{"compound": "Ga5MgY4", "space_group": "P4/mmm", "method": "ML-r2SCAN", "permittivity at 633 nm (ε1)": -6}
{"compound": "AlMgPdPt2", "space_group": "Imm2", "method": "ML-r2SCAN", "permittivity at 633 nm (ε1)": -6}
{"compound": "AsInPdSr2", "space_group": "Imm2", "method": "ML-r2SCAN", "permittivity at 633 nm (ε1)": 5}
{"compound": "ThTl", "space_group": "Pbcm", "method": "ML-r2SCAN", "permittivity at 633 nm (ε1)": -5}
{"compound": "As2SeTeY4", "space_group": "Cmcm", "method": "ML-r2SCAN", "permittivity at 633 nm (ε1)": 5}
{"compound": "Mg10Mn3Ca3", "space_group": "P-62m", "method": "ML-r2SCAN", "permittivity at 633 nm (ε1)": -15}
{"compound": "Ba2IrGa6", "space_group": "P-3m1", "method": "ML-r2SCAN", "permittivity at 633 nm (ε1)": -7}
{"compound": "Hf2SnOs3Pt3", "space_group": "R3", "method": "ML-r2SCAN", "permittivity at 633 nm (ε1)": 10}